* CuZnP2O7 in P2_1/c: ML-DFT (r2SCAN) conduction-band effective mass 24.8 m0
* In0.125Al0.875As0.375P0.625/Al0.75Ga0.25As on GaAs0.5625P0.4375(001): ML-HSE06+SOC (remark: this method failed a lab check) conduction band lineup (second layer measured from the first layer) 0.21 eV